None of the values below was calculated or measured; each is a machine-learned estimate of what the named method would yield. Some random noise has been added.

Entry for Ni(001) on RuO2(110) (rutile structure) with F at a dose of 1.1e15 cm^-2 trapped beneath the film (remark: not checked against measurements): estimated r2SCAN relaxed work of adhesion = about 0.6 J/m².
As for the Ag_i defect in the first coordination shell of substitutional Cr on the Si site in SiO2 (P3221), the neutral-state binding energy with estimated HSE06 comes out at 5.3 eV.
In this work, the segregation energy per dopant atom for Zn occupying one Si site sitting between the Sc3Si5 film and the SiGe(110) surface (remark: an idealized interface) at the estimated r2SCAN level is -0.89 eV.
Within estimated HSE06, the attachment energy (one extra neutral interstitial joining a neutral cluster, positive if bound) for the Mn_i defect bound to a vacancy decorated with one P on adjacent substitutional sites in Ge (Fd-3m) comes to about 4.1 eV.
Within estimated HSE06, the pair binding energy for interstitial Ti in the first coordination shell of interstitial Cl in Ge (Fd-3m) (remark: all defects neutral) comes to about 0.6 eV.
Within estimated r2SCAN, the segregation energy (minimum dopant energy over interface sites minus its energy within the semiconductor) for a single Te atom replacing Ge at the Ge(111) face beneath a layer of TaSi2 (remark: an idealized interface) comes to -2.0 eV.
The estimated HSE06 value of the binding energy (separated minus paired, all defects neutral) for the Ag_Ga substitutional defect and Sb occupying one N site in adjacent positions in the wurtzite GaN lattice is 1.88 eV.
Within the estimated r2SCAN approximation, the interface segregation energy (lowest-energy interface site minus semiconductor bulk site) for an extra O atom between lattice sites at the interface that Ge(110) forms with Rh (remark: an idealized interface) takes the value about -0.47 eV.
The estimated r2SCAN+rVV10 number for the relaxed separation work of Al3Sc(111) in contact with FeB-type TiSi(001) across an interface containing O at 8.5 atoms per nm² (remark: this method has passed no lab check, and failed one on pairs that react) is 1.17 J/m2.
